Estimates for ideal, clean interfaces

Cmcm LaRh(010) on I41/amd ThCl4(101) | estimated r2SCAN+rVV10 (remark: this method failed a lab check: work of separation) | W_sep: 0.63 J m⁻²
MoO2 (010) with a W (110) overlayer | estimated r2SCAN+rVV10 (remark: this method has passed no lab check, and failed one on pairs that react) | W_sep: 3.26 J m⁻²
C2/m CuAl(001) on P21/c As2S3(010) | estimated r2SCAN+rVV10 (remark: this method failed a lab check: work of separation) | W_sep: 1.06 J m⁻²
LuIr2 (100) (Fd-3m) with a MgPd (100) (Pm-3m) overlayer | estimated r2SCAN+rVV10 | W_sep: 3.29 J m⁻²
Pd2Si (10-10) (P-62m) with a TaS2 (0001) (P63/mmc) overlayer | estimated r2SCAN+rVV10 | W_sep: 1.26 J m⁻²
Ti2AlC (0001) (P63/mmc) with a TiSb2 (112) (I4/mcm) overlayer | estimated r2SCAN+rVV10 | W_sep: 3.37 J m⁻²
TiIr3 (110) (Pm-3m) with a LaSb (100) (Fm-3m) overlayer | estimated r2SCAN+rVV10 | W_sep: 2.8 J m⁻²
MgAu (111) (Pm-3m) with a NbRh3 (100) (Pm-3m) overlayer | estimated r2SCAN+rVV10 | W_sep: 3.2 J m⁻²